Surrogate-model predictions for materials that may not exist (not simulated directly).

Task: estimate the ML-r2SCAN with hybrid band edges result for amorphous Si0.9Dy0.1O1.95/GaN (remark: a learned potential made the glass; this method failed a lab check; 4f levels left out).
Answer: electron barrier 3.78 eV

Task: estimate the ML-r2SCAN with hybrid band edges result for amorphous Sn0.9Zr0.1O2/GaN (remark: a learned potential made the glass; this method failed a lab check).
Answer: electron barrier -0.98 eV

Q: What does ML-r2SCAN with hybrid band edges give for amorphous La0.6Sm0.4O0.91N0.39/4H-SiC (remark: a learned potential made the glass; this method failed a lab check; 4f levels left out)?
A: The electron barrier is -0.44 eV.

Task: estimate the ML-r2SCAN with hybrid band edges result for amorphous Si0.8As0.2O2.1/4H-SiC (remark: a learned potential made the glass; this method failed a lab check).
Answer: electron barrier 2.47 eV